# A fitted model's guesses

When a K substitutional on Ba (K_Ba) in BBaFS3Zn in P-6 is calculated with ML-DD-RSH-CAM (remark: further charges may be stable), the acceptor level (0/1−) above Ev is 0.88 eV.